Machine-learning estimates, not calculations

estimated r2SCAN+rVV10 gives Pm-3n V3Ge(100) on Pm-3m KZnF3(100) (remark: this method failed a lab check: work of separation) a work of separation (WoS) of 1.7 J/m2. estimated r2SCAN+rVV10 gives a film of tetragonal TaO2(110) on cubic TiW(110) [bcc (110)] a work of separation (WoS) of 2.9 J/m2. estimated r2SCAN+rVV10 gives a film of orthorhombic SnWO4(010) on orthorhombic YCrO3(001) a work of separation (WoS) of 0.7 J/m2. estimated r2SCAN+rVV10 predicts that a film of cubic AuZn(100) on tetragonal Nb5Se4(100) has a work of separation (WoS) of 0.9 J/m2. estimated r2SCAN+rVV10 gives a film of face-centered cubic Ac(110) on fcc Cu(111) a work of separation (WoS) of 2.2 J/m2. estimated r2SCAN+rVV10 predicts that a film of orthorhombic ZrPtGe(001) on tetragonal TbPO4(100) (remark: this method failed a lab check: work of separation) has a work of separation (WoS) of 0.9 J/m2. estimated r2SCAN+rVV10 gives I41/amd YSi2(001) on Fm-3m SnTe(111) (remark: this method failed a lab check: work of separation) a work of separation (WoS) of 0.7 J/m2. estimated r2SCAN+rVV10 gives Pm-3m YAg(110) on Pm-3m TmMg(110) a work of separation (WoS) of 2.3 J/m2. estimated r2SCAN+rVV10 gives Fm-3m PtSn2(110) on P42/mnm IrO2(100) a work of separation (WoS) of 2 J/m2. estimated r2SCAN+rVV10 predicts that Im-3m Ta(100) on R-3m Sb2Te3(0001) (remark: this method failed a lab check: work of separation) has a work of separation (WoS) of 2.7 J/m2. estimated r2SCAN+rVV10 predicts that CaWO4(001) covered by Fe(110) (remark: this method failed a lab check: a work of adhesion's change between two substrates) has an interfacial cleavage energy of 1.4 J/m2. estimated r2SCAN+rVV10 gives a film of cubic MgAu(110) on cubic YB12(111) a work of separation (WoS) of 2.7 J/m2.